Cs2Y3BO4N2 (space group R-3m), at 300 K; ML-r2SCAN; isotopically pure lattice thermal conductivity: 4.1 W/(m K)
Bi2CoFeO6 (space group C2/m), at 300 K; ML-r²SCAN+U; isotopically pure lattice thermal conductivity: 2.37 W/(m K)
Eu on AlN(000-1); ML-r2SCAN; interface energy: 1.08 J/m²
zirconia with a Pt$_3$In overlayer; ML-r2SCAN (remark: a learned potential made the glass; this method failed a lab check); effective work function: 4.72 eV
CsPd2P4 (space group I4/mmm); ML-r2SCAN; bulk modulus: 74 GPa
a-Mg$_{28}$Te$_{13}$Se$_{59}$; ML-r2SCAN (remark: a learned potential made the glass); static dielectric constant: 14.3
hexagonal NaLi$_2$SF (space group P6$_3$/mmc, hexagonal); ML-r²SCAN+rVV10; hole mass: 1.39 m_e
cubic Be (beryllium) (space group Fm-3m, cubic), Mo in dilute solid solution; ML-r2SCAN; heat of solution from its element: 0.94 eV
TiLiP (space group P-62m); ML-r2SCAN; plasma frequency: 1.33 eV
triclinic BaMn$_3$Cr$_6$Co$_3$O$_{20}$ (space group P-1, triclinic); ML-r²SCAN+U (remark: without LO-TO splitting); highest zone-center phonon frequency: 698 cm-1
trigonal AlLaZn$_2$Ge$_2$ (space group P-3m1, trigonal); ML-r2SCAN; estimated band gap: 0.00 eV
tetragonal Ta$_3$W$_4$C$_3$ (space group P4/nmm, tetragonal); ML-r2SCAN; formation energy: -0.38 eV/atom
BaNi2F6 (space group P4/m); ML-r²SCAN+U; mean electron effective mass: 13.4 m_e
RaSi2S5 (space group I-42d), (110) surface; ML-r2SCAN; surface energy: 0.38 J/m2
MgCd3Se4 (space group P-43m), Al on Mg's site; ML-r²SCAN+rVV10 with HSE06 band edges (remark: further charges may be stable); transition level above valence band (0/-1): 2.46 eV
Al4C2SeS (space group Pc); ML-GW (G0W0 from HSE06); estimated band gap: 3.79 eV
monoclinic MgSnSiO$_5$ (space group Cc, monoclinic); ML-r2SCAN (remark: without LO-TO splitting); highest zone-center phonon frequency: 1005 cm-1
triclinic Li$_4$Nb$_{21}$Cu$_7$Ni$_{16}$ (space group P-1, triclinic); ML-r2SCAN; plasma frequency: 1.97 eV
monolayer h-BN on PtTe2; ML-r²SCAN+rVV10 with HSE06 band edges (remark: this method failed a lab check); electron barrier: 3.18 eV
nickel arsenide–aluminum antimonide (110) interface; ML-r2SCAN; interface energy: 0.62 J/m²
amorphous 42.2Nb$_2$O$_5$·30.2La$_2$O$_3$·27.6SiO$_2$; ML-r2SCAN (remark: a learned potential made the glass); static dielectric constant: 19.3
F-43m AlSb(110) on R-3m PdCoO2(01-12); ML-r²SCAN+rVV10 (remark: this method failed a lab check); work of separation: 1.55 J/m²
Ga$_{0.6875}$Al$_{0.3125}$As/Al$_{0.875}$Ga$_{0.125}$As$_{0.9375}$P$_{0.0625}$ interface (substrate: Si$_{0.25}$Ge$_{0.75}$(001)); ML-HSE06 with spin–orbit coupling (remark: this method failed a lab check); hole barrier from the first layer into the second: 0.37 eV
Sm10S19 (space group P42/n); ML-r²SCAN+rVV10; shear modulus: 49 GPa